Estimates for ideal, clean interfaces

* film of Co2MnSn(100) on ScPt(110): surrogate r²SCAN+rVV10 ideal work of separation 3.6 J m-2
* Cmcm ZrGe2(021) on Pm-3m BaSnO3(110): surrogate r²SCAN+rVV10 (remark: this method failed a lab check: work of separation) ideal work of separation 1.6 J m-2
* film of BeTe(100) on Rb2O(111): surrogate r²SCAN+rVV10 ideal work of separation 0.5 J m-2
* film of LaRu2(111) on YPt2(111): surrogate r²SCAN+rVV10 ideal work of separation 3.7 J m-2
* CuPd(110)/ZnTiO3(10−14): surrogate r²SCAN+rVV10 (remark: this method failed a lab check: a work of adhesion's change between two substrates) ideal work of separation 1.2 J m-2
* film of ZrTe(10-10) on Zn3P2(001): surrogate r²SCAN+rVV10 (remark: this method failed a lab check: work of separation) ideal work of separation 0.6 J m-2
* film of NaInSe2(01-12) on FeSi(110): surrogate r²SCAN+rVV10 ideal work of separation 1.1 J m-2
* Re(0001)/CaO(001): surrogate r²SCAN+rVV10 (remark: this method failed a lab check: a work of adhesion's change between two substrates) ideal work of separation 1.1 J m-2
* P42/mnm MoO2(100) on Pm-3m TbHg(100): surrogate r²SCAN+rVV10 ideal work of separation 3.7 J m-2
* film of PtGe(001) on PtCoO2(0001): surrogate r²SCAN+rVV10 ideal work of separation 4.2 J m-2
* Pnma HfSi(110) on Fm-3m LiBr(100): surrogate r²SCAN+rVV10 (remark: this method failed a lab check: work of separation) ideal work of separation 0.5 J m-2
* P42/mnm IrO2(110) on Pnnm PtGe2(101): surrogate r²SCAN+rVV10 ideal work of separation 2.2 J m-2
* film of PtSe2(0001) on CaIr2P2(0001): surrogate r²SCAN+rVV10 (remark: this method failed a lab check: work of separation) ideal work of separation 1.1 J m-2
* film of Na(111) on Cu(111): surrogate r²SCAN+rVV10 ideal work of separation 1.3 J m-2
* film of Co2MnSn(110) on Ti(0001): surrogate r²SCAN+rVV10 ideal work of separation 4.5 J m-2
* P6/mmm YGa2(0001) on P4/mbm Hf3Si2(100): surrogate r²SCAN+rVV10 ideal work of separation 2.9 J m-2
* Sr(111) on Li2O(111) (antifluorite structure): surrogate r²SCAN+rVV10 (remark: this method failed a lab check: a work of adhesion's change between two substrates) ideal work of separation 0.3 J m-2
* film of HoTl(110) on Ge2Sb2Te5(0001): surrogate r²SCAN+rVV10 (remark: this method failed a lab check: work of separation) ideal work of separation 1.2 J m-2
* Pm-3m ScPt3(100) on I4/mmm Ba2SnO4(001): surrogate r²SCAN+rVV10 (remark: this method failed a lab check: work of separation) ideal work of separation 2 J m-2
* film of Ca4As2O(101) on CaI2(0001): surrogate r²SCAN+rVV10 ideal work of separation 0.3 J m-2
* P63/mmc Ta2AlC(0001) on P21/c Pt5Se4(001): surrogate r²SCAN+rVV10 ideal work of separation 3.1 J m-2
* film of Ga(111) on KDyS2(10-14): surrogate r²SCAN+rVV10 (remark: this method failed a lab check: work of separation) ideal work of separation 0.8 J m-2
* Pnma SrSnO3(010) on Fd-3m ZnGa2O4(100): surrogate r²SCAN+rVV10 ideal work of separation 2.2 J m-2
* Cd(0001) on TiB(101) (FeB structure): surrogate r²SCAN+rVV10 (remark: this method has passed no lab check, and failed one on pairs that react) ideal work of separation 2.1 J m-2
* film of ZrSi(001) on V3Sn(100): surrogate r²SCAN+rVV10 ideal work of separation 3.8 J m-2
* film of TiPtSn(110) on Bi2Sn2O7(110): surrogate r²SCAN+rVV10 ideal work of separation 1.8 J m-2
* film of LaZn5(10-10) on Gd2BiO2(001): surrogate r²SCAN+rVV10 ideal work of separation 2.3 J m-2
* film of HfSi2(001) on ThN(111): surrogate r²SCAN+rVV10 ideal work of separation 2.8 J m-2
* film of Y2BiO2(001) on Fe(100): surrogate r²SCAN+rVV10 ideal work of separation 2.2 J m-2
* film of Cu2MgSiSe4(110) on TbVO4(110): surrogate r²SCAN+rVV10 ideal work of separation 0.7 J m-2
* P63/mmc BN(0001) on P63mc GaN(0001)B: surrogate r²SCAN+rVV10 ideal work of separation 0.5 J m-2
* film of Ba3MgNb2O9(10-12) on cubic CdS(110): surrogate r²SCAN+rVV10 ideal work of separation 0.8 J m-2